C30H28S2 (P-1) was studied in ML-r2SCAN+rVV10 and r2SCAN, where its strongest infrared line wavenumber equals 1457 cm^-1.
Within ML-r2SCAN, N2 Nb1 Zn1 (P3m1) is found to have a strongest infrared line wavenumber of 354 cm^-1.
Within ML-r2SCAN and PBEsol+U, Te3PbAu6O20 (Pm) is found to have a strongest infrared line wavenumber of 582 cm^-1.
O3 Tl1 (Imm2) was studied in ML-r2SCAN and HSE06, where its strongest infrared line wavenumber equals 535 cm^-1.
Al2 La1 O6 Y1 (Pnma) was studied in ML-r2SCAN, where its strongest infrared line wavenumber equals 409 cm^-1.
Within ML-r2SCAN, O12 S3 Y2 (Pbcn) is found to have a strongest infrared line wavenumber of 1077 cm^-1.
Within ML-r2SCAN+rVV10 and r2SCAN, Ag1 Bi1 S4 Ti1 (R3) is found to have a strongest infrared line wavenumber of 138 cm^-1.
Within ML-r2SCAN, scandium niobate (C2/c) is found to have a strongest infrared line wavenumber of 552 cm^-1.
Ba2 Co2 Fe3 In1 O17 Y4 (P-1) was studied in ML-r2SCAN+U and HSE06, where its strongest infrared line wavenumber equals 330 cm^-1.
Ba1 Ge6 In2 Mg6 (Cc) was studied in ML-r2SCAN+rVV10 and r2SCAN, where its strongest infrared line wavenumber equals 213 cm^-1.
Within ML-r2SCAN+rVV10 and HSE06, B2H32C24S2O17 (P-1) is found to have a strongest infrared line wavenumber of 2641 cm^-1.
As1 Ba1 Cu1 F9 Ho2 Na2 (Pmm2) was studied in ML-r2SCAN, where its strongest infrared line wavenumber equals 273 cm^-1.
Mo1 O6 Sc1 V2 (R3) was studied in ML-r2SCAN+U and HSE06, where its strongest infrared line wavenumber equals 453 cm^-1.
Within ML-r2SCAN+rVV10 and r2SCAN, AgAlSiTe4 (I-4) is found to have a strongest infrared line wavenumber of 334 cm^-1.
Within ML-r2SCAN and HSE06, In3 Mg2 Nb1 S8 (R-3m) is found to have a strongest infrared line wavenumber of 241 cm^-1.
Within ML-r2SCAN, NASICON-type CdZr4(PO4)6 is found to have a strongest infrared line wavenumber of 988 cm^-1.
strontium indate (Fd-3m) was studied in ML-r2SCAN, where its strongest infrared line wavenumber equals 320 cm^-1.
CaTi4(SbO4)6 (R-3) was studied in ML-r2SCAN, where its strongest infrared line wavenumber equals 496 cm^-1.
K1 N1 Pd1 S4 (P42/mnm) was studied in ML-r2SCAN+rVV10 and r2SCAN, where its strongest infrared line wavenumber equals 913 cm^-1.
Ca2 Ni1 O7 Si2 (P-421m) was studied in ML-r2SCAN, where its strongest infrared line wavenumber equals 936 cm^-1.
Within ML-r2SCAN+rVV10 and r2SCAN, In1 Si1 Te1 (R-3m) is found to have a strongest infrared line wavenumber of 250 cm^-1.
O2 Te1 Y2 (C2/c) was studied in ML-r2SCAN+rVV10 and r2SCAN, where its strongest infrared line wavenumber equals 408 cm^-1.
Ce2 Cl2 Mo1 O8 Ta1 (Cc) was studied in ML-r2SCAN+U and HSE06, where its strongest infrared line wavenumber equals 450 cm^-1.
Within ML-r2SCAN, As2 Hg3 Mg4 Na6 O21 (P3) is found to have a strongest infrared line wavenumber of 619 cm^-1.
Within ML-r2SCAN+U and HSE06, Rb2LiCeF6 (Fm-3m) is found to have a strongest infrared line wavenumber of 274 cm^-1.
Al2 Ga3 In1 P6 (Immm) was studied in ML-r2SCAN, where its strongest infrared line wavenumber equals 358 cm^-1.
CuC10Na2H8F3 (I222) was studied in ML-r2SCAN+rVV10 and HSE06, where its strongest infrared line wavenumber equals 1190 cm^-1.
O5 Pr1 Sc1 Si1 (C2/c) was studied in ML-r2SCAN, where its strongest infrared line wavenumber equals 752 cm^-1.
Sc2Zr2O7 (Fd-3m) was studied in ML-r2SCAN and HSE06, where its strongest infrared line wavenumber equals 305 cm^-1.
Y2MgPtO6 (P21/c) was studied in ML-r2SCAN, where its strongest infrared line wavenumber equals 494 cm^-1.
Within ML-r2SCAN, C16H15FN2O4 (P-1) is found to have a strongest infrared line wavenumber of 2162 cm^-1.
Al2 Ca1 O14 P4 (P-1) was studied in ML-r2SCAN, where its strongest infrared line wavenumber equals 1033 cm^-1.